{"formula": "Ca₅In", "sg": "P4/mmm", "xc": "ML-DFT-r2SCAN", "ε_2^inter(5 eV)": 3.11}
{"formula": "Y4PdS7", "sg": "C2/m", "xc": "ML-DFT-r2SCAN", "ε_2^inter(5 eV)": 7.54}
{"formula": "Hf₂CuN", "sg": "Cmcm", "xc": "ML-DFT-r2SCAN", "ε_2^inter(5 eV)": 7.09}
{"formula": "FeAu₃Zn₄", "sg": "R-3m", "xc": "ML-DFT-r2SCAN", "ε_2^inter(5 eV)": 5.18}
{"formula": "Sc₄Pd₂YMg", "sg": "R-3m", "xc": "ML-DFT-r2SCAN", "ε_2^inter(5 eV)": 7.75}
{"formula": "YPt₂P", "sg": "Cmcm", "xc": "ML-DFT-r2SCAN", "ε_2^inter(5 eV)": 8.26}
{"formula": "Hf4SbSe5", "sg": "C2/m", "xc": "ML-r2SCAN+rVV10", "ε_2^inter(5 eV)": 8.15}
{"formula": "BaLaGe₄Rh₆", "sg": "P6/mmm", "xc": "ML-DFT-r2SCAN", "ε_2^inter(5 eV)": 7.88}